Estimates, from a fitted model

Columns: ML-estimated band gap [electron volts]; ML-estimated average volume per atom [Å^3]; ML-estimated modulus of compression [GPa]
Ba$_{2}$Ta$_{0.1}$Sb$_{1.9}$S$_{3}$O$_{2}$: 2.2, 24.6, 34.2
Na$_{0.5}$K$_{0.5}$I: 5.6, 39.0, 13.8
CsCdSbSe3: 1.8, 32.5, 17.7
Sn$_{0.75}$Ge$_{2.25}$N$_{4}$: 2.5, 12.12, 172
In$_{0.9}$Ga$_{0.1}$Sb: 0.24, 33.6, 48.0
KSbSe$_{2}$S$_{6}$: 2.0, 26.7, 15.6
NaBO$_{3}$: 4.7, 11.56, 36.4
Ag$_{2}$SnHgS$_{4}$ [Pmn2$_{1}$]: 1.4, 24.4, 49.5
Ge$_{3}$As$_{2}$: 0.78, 21.4, 49.7
InSb$_{0.99}$N$_{0.01}$: 0.13, 33.9, 47.5
BeCu$_{2}$GeTe$_{4}$: 0.9, 25.1, 57
Mg$_{2}$AgInS$_{4}$: 2.8, 23.4, 57
NaEuPSe$_{4}$: 2.0, 27.3, 25.2
Ba4Ge2.7P0.3S9Cl2: 3.0, 27.7, 33.4
Mo$_{0.68}$W$_{0.32}$S$_{2}$ [P6$_{3}$/mmc]: 2.0, 17.72, 54
GaAs$_{0.89}$P$_{0.11}$: 1.5, 22.4, 76